Estimates for ideal, clean interfaces

At the estimated r2SCAN+rVV10 level, Pnma MoO3(100) on Fm-3m NaH(100) shows a work of separation of 0.61 J/m².